Predictions of a model fitted to DFT for possibly hypothetical materials (not first-principles results).

Calculations on In0.8125Al0.1875As/In0.9375Ga0.0625As0.8125P0.1875 on a (001) InAs substrate with ML-HSE06+SOC (remark: this method failed a lab check) yield a hole barrier from the first layer into the second of 0.0 eV.
With ML-HSE06+SOC, we obtain for Hg0.4375Cd0.5625S/In0.0625Al0.9375As0.625Sb0.375 on a (001) InP substrate (remark: this method failed a lab check) a hole barrier from the first layer into the second of -1.0 eV.
With ML-HSE06+SOC, we obtain for InAs0.625P0.375/In0.0625Al0.625Ga0.3125Sb on a (001) InP substrate (remark: this method failed a lab check) a hole barrier from the first layer into the second of -0.7 eV.
Calculations on Si0.96875Ge0.03125/Si on Ge(001) with ML-HSE06+SOC (remark: this method failed a lab check) yield a hole barrier from the first layer into the second of 0.0 eV.